Learned estimates of DFT results for materials that may not exist:

Cd$_{2}$TeSe (space group I$\bar{4}$2d), magnesium replacing cadmium (Mg$_{\mathrm{Cd}}$) by ML-HSE06 (remark: further charges may be stable) -> transition level above valence band (+1/0) 0.01 eV
Nd$_{2}$Ti$_{2}$MnNi$_{2}$O$_{10}$ (space group P1), oxygen-site vacancy (V$_{\mathrm{O}}$) by ML-DD-RSH-CAM (remark: further charges may be stable; 4f levels left out) -> transition level above valence band (+1/0) 2.93 eV
Pb$_{4}$RhSb$_{3}$O$_{13}$ (space group R3m), lead-site vacancy (V$_{\mathrm{Pb}}$) by ML-HSE06 (remark: further charges may be stable) -> transition level above valence band (+1/0) 0.28 eV
Si3N4 (space group P63/m), N on Si's site by ML-DD-RSH-CAM (remark: further charges may be stable) -> transition level above valence band (+1/0) 1.58 eV
CuHg2GaS4 (space group I-4), Ti on Ga's site by ML-HSE06 (remark: further charges may be stable) -> transition level above valence band (+1/0) 0.91 eV
Ge$_{2}$SiN$_{4}$ (space group Imma), niobium replacing silicon (Nb$_{\mathrm{Si}}$) by ML-r²SCAN with HSE06 band edges (remark: further charges may be stable) -> transition level above valence band (+1/0) 2.58 eV
In$_{3}$AsP$_{2}$ (space group Cc), sulfur replacing phosphorus (S$_{\mathrm{P}}$) by ML-HSE06 (remark: further charges may be stable) -> transition level above valence band (+1/0) 1.07 eV
CuSi$_{2}$P$_{3}$ (space group Cc), arsenic replacing silicon (As$_{\mathrm{Si}}$) by ML-HSE06 (remark: further charges may be stable) -> transition level above valence band (+1/0) 0.87 eV
Zn$_{3}$O$_{2}$(CO$_{3}$) (space group Pmn2$_{1}$), oxygen self-interstitial (O$_{\mathrm{i}}$) by ML-r²SCAN with HSE06 band edges (remark: further charges may be stable) -> transition level above valence band (+1/0) 0.75 eV
B$_{2}$O$_{2}$S (space group C2), oxygen-site vacancy (V$_{\mathrm{O}}$) by ML-r²SCAN with HSE06 band edges (remark: further charges may be stable) -> transition level above valence band (+1/0) 1.15 eV
GeSiO4 (space group I41/amd), Sb on Ge's site by ML-r²SCAN (remark: further charges may be stable) -> transition level above valence band (+1/0) 3.91 eV
Cu$_{2}$AlBSe$_{4}$ (space group I$\bar{4}$), cobalt replacing copper (Co$_{\mathrm{Cu}}$) by ML-r²SCAN with HSE06 band edges (remark: further charges may be stable) -> transition level above valence band (+1/0) 0.89 eV